Estimates, from a fitted model

ML-estimated linear thermal expansion coefficient [10⁻⁶/K]
C2/m Pt3Al4: 9.9
LaCr0.45Er0.55O3: 9.7
LuHO2: 10.1
Zr3NbAl2C2: 7.5
Ta1.72Mn1.28: 8.8
V1.84P0.16N3: 8.5
CeAgO3F: 11.0
MgIn2SnSe6: 11.1